Neural-network predictions (not calculations).

formula & symmetry & system & theory & remark & result \\
\hline
amorphous Si-doped HfO2 (14 cation % Si) & - & - & ML-r²SCAN+rVV10 & a learned potential made the glass & ΔE_f -3.62 eV atom⁻¹ \\
Cd8Ge2SCl4O5 & Pmmm & - & ML-r²SCAN+rVV10 & - & modulus of elasticity in shear 16.5 GPa \\
BaGeGa2O6 & P-3m1 & - & ML-hybrid DFT (HSE06) & - & enthalpy of formation -2.09 eV atom⁻¹ \\
magnesium hafnium oxide (Mg2HfO4) & C2/m & Mg vacancy hopping, ion charge: 2, path: the easiest & ML-r²SCAN on a learned potential's paths & - & migration energy 0.90 eV \\
VCr2Ge2Os3 & C2/m & - & ML-DFT (r2SCAN) & - & modulus of elasticity in shear 121 GPa \\
Mg4TeSe2S & Pmm2 & - & ML-DFT (r2SCAN) & - & electronic contribution to the dielectric constant from r2SCAN 4.37 \\
1L h-BN in contact with Bi(0001) & - & - & ML-r²SCAN+rVV10 & - & unrelaxed separation energy per unit area 0.23 J/m2 \\
Y-Zr-Ga-Pt compound YZrGa2Pt2 & P-62c & (11-22) slab & ML-RPBE & - & N adsorption energy (RPBE) -1.25 eV \\
PdAuBi & P4/nmm & - & ML-DFT (r2SCAN) & - & estimated E_gap 0.00 eV \\
La-Cu-Y compound LaCuY2 & Cmcm & (100) slab & ML-DFT (r2SCAN) & - & work function Φ 2.90 eV \\
molybdenum platinum phosphide (MoPt3P5) & P3m1 & - & ML-DFT (r2SCAN) & - & mean linear CTE at room temperature 6.7 10⁻⁶/K \\
Y4GaSe3 & Cmmm & - & ML-DFT (r2SCAN) & - & bulk modulus K 73 GPa \\
titanium tungsten oxide (TiWO5) & P2_1 & (10-1) slab, from the bulk band edges & ML-r²SCAN+rVV10 & - & ionisation energy 8.42 eV \\
silver sulfide (Ag5S3) & P-1 & (010) slab & ML-DFT (r2SCAN) & - & work function Φ 5.55 eV \\
amorphous silicon tantalum zinc oxide (Si0.43Ta0.29Zn0.28O1.865) & - & - & ML-DFT (r2SCAN) & a learned potential made the glass & static relative permittivity ε_r 9.0 \\
BiAlO3/BiAl0.25Sc0.75O3 on LSAT(001) & - & - & an ML model of a dielectric-dependent hybrid + spin-orbit coupling & this method failed a lab check & valence band offset (first layer relative to the second layer) -0.33 eV \\
Zn2Cd3Se2S3 & Pm & Cd migration by the vacancy mechanism, charge: 2, path: the easiest & ML-r²SCAN on a learned potential's paths & - & migration energy 0.88 eV \\
TeRu3B(310) & Pm-3m & - & ML-DFT (r2SCAN) & - & surface energy γ 1.48 J/m2 \\
amorphous hafnium lanthanum magnesium oxide (Hf0.72La0.15Mg0.13O1.795) & - & - & ML-DFT (r2SCAN) & a learned potential made the glass & static relative permittivity ε_r 19.5 \\
Cd2ZnSe2S & Cmc21 & Gd on Zn's site & ML-r²SCAN+rVV10 with HSE06 band edges & further charges may be stable; 4f levels left out & (+/0) thermodynamic transition level above the valence band edge 2.01 eV \\
interface of In0.1875Ga0.8125As0.1875Sb0.8125 with In0.5Al0.5As0.6875Sb0.3125 on GaP0.25Sb0.75(001) & - & - & ML-HSE06 + spin-orbit coupling & this method failed a lab check & valence band offset (first layer relative to the second layer) 0.60 eV \\
vanadium(III) nitride(11-21) & P-6m2 & - & ML-DFT (r2SCAN) & - & work function Φ 3.24 eV \\
amorphous Sb49Sr26Al25 oxide & - & - & ML-r²SCAN+rVV10 & a learned potential made the glass & mass density ρ_m 4.91 g/cm3 \\
CuZn(110) on TiO2(101) (rutile structure) & - & - & ML-r²SCAN+rVV10 & this method failed a lab check & ideal work of separation 0.89 J/m2 \\